At the ML-DFT-HSE06 level, the (310) facet of Bi2(SO3)2(SO4) (C2/c) (from the bulk band edges) shows an ionization potential (IP) of 7.98 eV.

At the ML-r2SCAN+rVV10 level, SnO2–La2O3–ZnO glass (94.3 mol% SnO2, 3.6 mol% La2O3, 2.1 mol% ZnO) (remark: a learned potential made the glass) shows a mass density ρ_m of 6.52 g cm⁻³.

According to ML-r2SCAN and r2SCAN+rVV10, W3Se2S4 (P-6m2) has a static dielectric constant ε_0 of 10.6.

At the ML-r2SCAN+U level, Cr(NH3)4(OH)Cl2·2H2O (P-1) shows an average electron effective mass of 14.1 m₀.

According to ML-HSE06 + SOC, Si0.09375Ge0.90625/Si0.53125Ge0.46875 on Si0.25Ge0.75(001) (remark: this method failed a lab check) has a hole barrier from Si0.09375Ge0.90625 into Si0.53125Ge0.46875 of 0.33 eV.

According to ML-DFT-r2SCAN, the (10-17) surface of SbHfPt2 (R-3m) has a surface energy σ of 0.85 J m-2.

According to ML-r2SCAN+rVV10, DyCdBiS4 (dysprosium cadmium bismuth sulfide) (P21/c) has a formation energy from the elements of -1.23 eV per atom.

According to ML-DFT-r2SCAN, intermetallic Ac8Ru2In (Imm2) has a Drude plasma frequency of 1.91 eV.

According to ML-DFT-r2SCAN, In in Al at 400 K has a grain-boundary segregation free energy ΔG_seg of -0.52 eV.

At the ML-r2SCAN+rVV10 with HSE06 band edges level, a Se-on-Mo antisite in ordered W0.5Mo0.5Se2 (P-6m2) (remark: further charges may be stable) shows a (0/−) defect level above the top of the valence band of 0.77 eV.

At the ML-DFT-r2SCAN level, the dilute limit of Rh doping in face-centered cubic Pd shows an impurity solution energy relative to its pure element of 0.22 eV.

At the ML-r2SCAN+rVV10 with HSE06 band edges level, a film of Cu (001) on Ga2O3 (11−20) (corundum type) shows an n-type SBH of 0.77 eV.

At the ML-DFT-PBEsol level, Li2Al4O7 (lithium aluminum oxide) (P-1) (remark: without LO-TO splitting) shows a maximum zone-center phonon frequency (no LO-TO splitting) of 865 cm-1.

According to an ML model of a learned potential, Si0.91Mg0.09O1.18N0.48 glass has a ρ_mass of 2.55 g cm⁻³.

According to ML-DFT-r2SCAN, Sn5As4S (C2/m) has a Drude plasma frequency of 6.91 eV.

At the ML-DFT-r2SCAN level, the (111) facet of SiPd11P2 (P4/mmm) shows a work function Φ of 4.74 eV.